Machine-learned estimates follow: all values approximate what the named method would give, and none is a calculation or measurement. Some random noise has been added.

For a complex of O on the S sublattice and Be at a site normally held by Mo at nearest-neighbour separation in bulk 2H-MoS2, the binding energy (neutral pair relative to its separate neutral parts, positive if bound) expected from estimated HSE06 is about 1.0 eV.
The table lists the estimated HSE06 neutral-pair binding energy (positive when the pair is more stable than its separate neutral parts) for the first-neighbour pair formed by an interstitial Ta atom and an interstitial Hf atom in silicon as 1.7 eV.
The estimated HSE06 result for the neutral complex binding energy of a complex of Sb on the Cu sublattice and Sr at a site normally held by Cu at nearest-neighbour separation in cuprite Cu2O is 1.02 eV.
Evaluating the complex binding energy (sum of the two neutral formation energies minus that of the neutral pair) for Cr at a site normally held by Si directly beside one Zn atom in place of a host Si atom in SiGe (F-43m) with estimated HSE06 gives 0.6 eV.
[estimated HSE06] The neutral complex binding energy for the Bi-on-In substitution adjacent to Sr at a site normally held by In in zinc-blende InP is 1.13 eV.
